Surrogate-model predictions

When the gold-sodium pair (Au_Si–Na_Si) in Si is calculated with surrogate HSE06 hybrid DFT, the pair binding energy (positive = bound) for Fermi level in the middle of the gap is 2.17 eV.
When the hydrogen-nickel pair (H_i–Ni_i) in theta-Al2O3 (C2/m, no. 12) is calculated with ML-estimated HSE06 hybrid DFT, the pair binding energy (positive = bound) for neutral defects is 1.78 eV.
We ran ML-HSE06 hybrid DFT on the boron-niobium pair (B_Si–Nb_Si) in 4H-SiC and found that its pair binding energy (positive = bound) for Fermi level at the valence band maximum is 0.38 eV.
When Be on Al's site next to interstitial Mn in zinc-blende AlAs (F-43m) is calculated with surrogate HSE06 hybrid DFT, the pair binding energy (positive = bound) for Be_Al (q = -1) + Mn_i (q = +2) ⇌ (Be_Al–Mn_i) (q = +1) is 1.11 eV.
When the iron-sodium pair (Fe_Si–Na_i) in alpha-quartz SiO2 is calculated with estimated HSE06 hybrid DFT, the pair binding energy (positive = bound) for neutral defects is 6.43 eV.
When the magnesium-oxygen pair (Mg_W–O_i) in 2H-WSe2 is calculated with ML-estimated HSE06 hybrid DFT, the pair binding energy (positive = bound) for Fermi level in the middle of the gap is 0.62 eV.
We ran ML-HSE06 hybrid DFT on the barium-tin pair (Ba_Ga–Sn_Ga) in InGaZnO4 (P2/m, no. 10) (ordered alloy structure) and found that its pair binding energy (positive = bound) for Ba_Ga (q = +1) + Sn_Ga (q = +1) ⇌ (Ba_Ga–Sn_Ga) (q = +2) is -0.17 eV.
We ran surrogate HSE06 hybrid DFT on the phosphorus-tungsten pair (P_Hf–W_Hf) in ferroelectric orthorhombic HfO2 and found that its pair binding energy (positive = bound) for P_Hf (q = -3) + W_Hf (q = -2) ⇌ (P_Hf–W_Hf) (q = -5) is 0.06 eV.
When the lanthanum-nickel pair (La_Zr–Ni_i) in monoclinic ZrO2 is calculated with surrogate HSE06 hybrid DFT, the pair binding energy (positive = bound) for La_Zr (q = -1) + Ni_i (q = -1) ⇌ (La_Zr–Ni_i) (q = -2) is 0.23 eV.
We ran ML-HSE06 hybrid DFT on the boron-nitrogen pair (B_Mg–N_i) in MgO and found that its pair binding energy (positive = bound) for Fermi level in the middle of the gap is 2.71 eV.
We ran estimated HSE06 hybrid DFT on Re on Ga's site next to Re on Ga's site in zinc-blende GaAs (F-43m) and found that its pair binding energy (positive = bound) for Re_Ga (q = 0) + Re_Ga (q = +1) ⇌ (Re_Ga–Re_Ga) (q = +1) is 0.37 eV.
When the titanium-zirconium pair (Ti_Si–Zr_Si) in β-Si3N4 is calculated with surrogate HSE06 hybrid DFT, the pair binding energy (positive = bound) for Ti_Si (q = -1) + Zr_Si (q = -2) ⇌ (Ti_Si–Zr_Si) (q = -3) is -0.39 eV.
We ran ML-predicted HSE06 hybrid DFT on the nitrogen-sulfur pair (N_O–S_O) in sinoite (Si2N2O) and found that its pair binding energy (positive = bound) for N_O (q = 0) + S_O (q = 0) ⇌ (N_O–S_O) (q = 0) is 0.17 eV.
When the beryllium-manganese pair (Be_Hf–Mn_Zr) in HfZrO4 (Pc, no. 7) (ordered alloy structure) is calculated with ML-estimated HSE06 hybrid DFT, the pair binding energy (positive = bound) for Be_Hf (q = 0) + Mn_Zr (q = 0) ⇌ (Be_Hf–Mn_Zr) (q = 0) is 1 eV.
We ran estimated HSE06 hybrid DFT on the scandium-vacancy pair (Sc_B–v_N) in hexagonal BN and found that its pair binding energy (positive = bound) for Fermi level at the valence band maximum is 2.69 eV.
When the tantalum-lithium pair (Ta_Ge–Li_i) in alpha-quartz GeO2 (P3121, no. 152) is calculated with surrogate HSE06 hybrid DFT, the pair binding energy (positive = bound) for neutral defects is 2.2 eV.